| crystal | functional | remark | result |
|---|---|---|---|
| junction between AlxGa1−xAs (x = 0.8125) and In0.1875Al0.125Ga0.6875P on a (001) AlAs0.875P0.125 substrate | ML-HSE06+SOC | this method failed a lab check | VBO (Al0.8125Ga0.1875As − In0.1875Al0.125Ga0.6875P) 0.0 eV |
| junction between GaAs and InxAl1−xP (x = 0.25) on a (001) AlP substrate | ML-HSE06+SOC | this method failed a lab check | VBO (GaAs − In0.25Al0.75P) 1.0 eV |
| junction between AlSb and AlxGa1−xSb (x = 0.5625) on a (001) Al0.5Ga0.5As0.25Sb0.75 substrate | ML-HSE06+SOC | this method failed a lab check | VBO (AlSb − Al0.5625Ga0.4375Sb) -0.2 eV |
| junction between InxGa1−xP (x = 0.5) and Al0.0625Ga0.9375As0.75P0.25 on a (001) GaAs substrate | ML-HSE06+SOC | this method failed a lab check | VBO (In0.5Ga0.5P − Al0.0625Ga0.9375As0.75P0.25) -0.4 eV |